A fitted model's guesses (not calculations).

Lu₂Si₂O₇ [C2/m, no. 12], hafnium-on-lutetium substitution; ML-HSE (remark: further charges may be stable); E_CBM - E(0/-): 0.1 eV
ordered In₀.₂₅Ga₀.₇₅Te [R3m, no. 160], niobium-on-tellurium substitution; ML-r2SCAN+rVV10 with HSE06 band edges (remark: further charges may be stable); E_CBM - E(0/-): 0.7 eV